Rough figures, taken from calculations and perturbed at random

Calculations on the La_Hf-H_i pair in monoclinic HfO2 [P21/c] with approximate HSE06 (remark: the host may rearrange around La_Hf–H_i(+2)) yield a charge transition level (+2/+1) below the conduction band minimum of 4.96 eV.

Calculations on a nearest-neighbor pair of a H_i interstitial and P at a C site in diamond with approximate HSE06 (remark: P_C–H_i(+2) is lower with its parts further apart) yield a charge transition level (+2/+1) below the conduction band minimum of 4.9 eV.

Calculations on F on the C sublattice as a nearest neighbour of a single B atom replacing Si in 4H-SiC with approximate HSE06 yield a depth of the +2/0 level below the CBM of 1.29 eV.